# Estimates from a network trained on simulations for materials that may not exist (not calculations)

* ScInO4 (C2/c): ML-r2SCAN+U (remark: without LO-TO splitting) highest zone-center phonon 843 cm⁻¹
* LaAl0.5Lu0.5O3/YInO3 heterojunction (substrate: SrHf0.75Ti0.25O3(001)): an ML model of a dielectric-dependent hybrid + SOC (remark: this method failed a lab check) hole barrier from the first layer into the second 0.08 eV
* CoBe3Se4 (P-43m): ML-r²SCAN shear modulus 45.6 GPa
* GaMoBa2O5 (Imma), oxygen vacancy: ML-DD-RSH-CAM (remark: further charges may be stable) transition level above valence band (+1/0) 1.68 eV
* Y2Mg21Sc (R3m), (11-23) surface: ML-RPBE surface energy 0.69 J/m²
* barium magnesium tungstate (I4/m): ML-r²SCAN mean lattice thermal conductivity with one isotope of each element at 300 K by the Boltzmann equation in r2SCAN 4.6 W/(m K)
* Ni9BaSb5 (P63/mmc): ML-r²SCAN plasma frequency 2.49 eV
* CuZn(110)/scheelite-structured CaWO4(112) stack: ML-r2SCAN+rVV10 with HSE06 band edges electron barrier 1.34 eV
* Nb2Ni5O10 (P-1): ML-HSE electronic permittivity 4.67
* InYGe3TeS6 (Pnma): ML-r2SCAN+rVV10 mean lattice thermal conductivity with one isotope of each element at 300 K by the Boltzmann equation in r2SCAN 1.56 W/(m K)
* AgAuZn2Ge (I4mm), (103) surface: ML-RPBE adsorption energy of CH3 by RPBE 0.93 eV
* Ir3Ta2Ti3O (P63/mcm): ML-HSE estimated band gap 0.00 eV